At the ML-DFT-r2SCAN level, Na2LaAg(AlO3)2 in P21/c (temperature: 300) shows a r2SCAN-BTE orientationally averaged lattice thermal conductivity at room temperature in the isotopically pure limit of 1.76 W/(m K). According to ML-DFT-r2SCAN, AlHSe in No. 131 has a r2SCAN-calculated ε_inf of 6.29. According to ML-DFT-r2SCAN, gadolinium tungstate in No. 32 (T/K = 300) has a κ_L (isotopically pure) of 1.00 W/(m K). According to ML-DFT-r2SCAN, the a-SiO2/a-HfO2 interface with Ho–B oxide interlayer (cation ratio 75:25) (remark: a learned potential made the glass; this method failed a lab check; the HfO2 is largely crystalline) has a threshold voltage shift of -0.279 V. According to ML-DFT-r2SCAN, tantalum niobium calcium oxide glass (Nb/(Ta+Nb+Ca) = 0.27, Ca/(Ta+Nb+Ca) = 0.24) (remark: a learned potential made the glass) has an ε(0) of 17.9. At the ML-r²SCAN+rVV10 level, Pr8Bi3TeSe4 in No. 166 shows a formation energy of -1.75 eV atom⁻¹. According to ML-DFT-r2SCAN, BaNi in Pm-3m has a modulus of rigidity of 12.6 GPa. At the ML-r²SCAN+rVV10 with HSE06 band edges level, a substitutional Br impurity at the Se site in thallium arsenic selenide in No. 11 (remark: further charges may be stable) shows a charge-state transition level (+1/0) referenced to the VBM of 0.67 eV. According to an ML model of the study of adsorption in HSE06+D4 (starting from r²SCAN's structures), the (110) facet of olivine-type CaCoGeO4 has a H adsorption energy (HSE06+D4) of 0.02 eV. According to ML-r²SCAN+rVV10, amorphous Hf44Si30Ni26 oxide (remark: a learned potential made the glass) has a density of 6.43 g/cm3. At the ML model of the study of a defect (r²SCAN+rVV10, against HSE06's band edges) level, a substitutional O impurity at the F site in Ag2IF in No. 64 (remark: further charges may be stable) shows a mid-gap defect formation energy in the most favourable chemical-potential limit of 1.45 eV. According to ML-DFT-r2SCAN, the a-SiO2/a-HfO2 interface with P–Lu oxide interlayer (cation ratio 75:25) (remark: a learned potential made the glass; this method failed a lab check; the HfO2 is largely crystalline) has a threshold voltage shift of -0.378 V. According to ML-DFT-r2SCAN, GdHfB2Ir4 in No. 225 has a Drude plasma frequency of 3.89 eV. According to ML-r²SCAN+rVV10, AgMg(110) on N-ended MoN(11−20) (δ-MoN structure) (remark: this method failed a lab check) has a work of interfacial separation per unit area of 1.45 J/m². According to ML-DFT-r2SCAN, WMoPd6 in P4/mmm has a predicted band gap E_g of 0.00 eV. According to ML-r²SCAN+rVV10, the CuZn(110)/monolayer PtS2 junction has an unrelaxed work of separation W_sep of 0.99 J/m².